Q: What does ML-DFT (r2SCAN) give for the (01-12) face of MnZn3Ge2 (space group P-3m1)?
A: The workfunction is 4.39 eV.

Task: estimate the ML-r2SCAN+U result for Mn2Fe3Sb(AsO4)6 (space group R3).
Answer: bulk modulus K 119 GPa